# Estimates from a network trained on simulations for possibly hypothetical materials (not calculations)

When cubic Tl6MnNbS8 [P-43m, #215] is calculated with ML-r2SCAN+rVV10, the predicted Eg is 0.00 eV.
When a-Sn16.1In14.6Zn7.7O61.7 is calculated with ML-r2SCAN+rVV10 (remark: a learned potential made the glass), the Young's modulus E is 115 GPa.
When orthorhombic Mg5Sb [Cmmm, #65] is calculated with ML-r2SCAN, the predicted Eg is 0.00 eV.
We ran ML-r2SCAN on trigonal SrCaZn2Sn2 [P-3m1, #164] and found that its B0 is 44.7 GPa.
We ran ML-r2SCAN+U on NiZrSnO6 [Pca21] and found that its predicted Eg is 0.86 eV.
We ran ML-r2SCAN on orthorhombic SrCo3NiP2Ir2 [Cmmm, #65] and found that its rigidity modulus is 79 GPa.
When a (10-13)-oriented surface of hexagonal CaPtAs [P6_3/mmc, #194] is calculated with ML-r2SCAN+rVV10, the E_vac − EF is 3.72 eV.
We ran ML-r2SCAN on a (001)-oriented surface of orthorhombic YCo4Al [Cccm, #66] and found that its surface energy is 1.97 J/m².
We ran ML-r2SCAN on monoclinic SrPtAl2 [P2_1/m, #11] and found that its predicted Eg is 0.00 eV.
When cubic YbIr7S15 [Pa-3, #205] is calculated with ML-r2SCAN, the intrinsic resistivity at 300 K is 171 μΩ·cm.
When the junction between InxGa1−xP (x = 0.5625) and GaP, coherently strained to (001)-oriented GaP0.8125Sb0.1875 is calculated with ML-HSE06+SOC (remark: this method failed a lab check), the VBM of In0.5625Ga0.4375P relative to GaP is 0.01 eV.
When a-SiCN:H (21 at.% Si, 61 at.% C, 8 at.% N and 10 at.% H, 2.221 g/cm3) is calculated with ML-r2SCAN+rVV10 (remark: a learned potential made the glass), the energy of formation ΔEf is 0.25 eV per atom.
We ran ML-r2SCAN+rVV10 on orthorhombic KTl4Br5 [Immm, #71] and found that its average electron effective mass is 0.45 m0.
We ran ML-r2SCAN on YB amorphous alloy (atomic ratio Y:B = 74:26) (remark: a learned potential made the glass; the modulus is about 15% above a fully relaxed glass's) and found that its Young's modulus E is 45.9 GPa.
We ran an ML model of a dielectric-dependent hybrid+SOC on the junction between LaAlxY1−xO3 (x = 0.75) and AcxBi1−xGaO3 (x = 0.5), coherently strained to (001)-oriented SrTiO3 (remark: this method failed a lab check) and found that its VBM of LaAl0.75Y0.25O3 relative to Ac0.5Bi0.5GaO3 is -0.70 eV.
When the junction between Al0.625Ga0.375As0.3125P0.6875 and AlxGa1−xP (x = 0.375), coherently strained to (001)-oriented GaP is calculated with ML-HSE06+SOC (remark: this method failed a lab check), the CBM of Al0.375Ga0.625P relative to Al0.625Ga0.375As0.3125P0.6875 is 0.15 eV.
When a neutral vacancy on the tellurium sublattice in tetragonal GeCuOTe [P4/nmm, #129] (tellurium-rich environment) is calculated with ML-r2SCAN, the E_form is 0.85 eV.
We ran ML-RPBE on a (110)-oriented surface of orthorhombic CaNbVCuAu2 [C222, #21] and found that its energy of hydrogen adsorption with the revised Perdew–Burke–Ernzerhof (RPBE) functional is -0.48 eV.
We ran ML-r2SCAN+rVV10 on Fm-3m Xe(110) on R3m InSe(0001), fit 2 (remark: this method failed a lab check) and found that its work of separation W_sep is 0.13 J/m².
We ran an ML model of a learned potential on amorphous Ga24Se76 and found that its ρ is 4.40 g/cm3.
We ran ML-r2SCAN on a (211)-oriented surface of tetragonal Ir2GeNi2 [I4/mmm, #139] and found that its ΔE_OH* (r2SCAN) is -0.28 eV.
We ran ML-r2SCAN on monoclinic BaLa2Nb2WO12 [C2/c, #15] (temperature: 300) and found that its isotope-pure κph at T = 300 K, averaged over directions (BTE, r2SCAN) is 1.63 W/m·K.
We ran ML-r2SCAN on Li2AgSnF8 [Cmmm] and found that its average electron effective mass is 15.1 m0.
We ran ML-r2SCAN+rVV10 on the (101) surface of Ca2PdO4 [Pbam] and found that its surface energy is 1.55 J/m².